Surrogate-model predictions

With ML-predicted HSE06, we obtain for the V_O-Ni_i pair in monoclinic HfO2 (remark: shallow levels aren't counted) a transition level above valence band (0/-1) of 4.98 eV.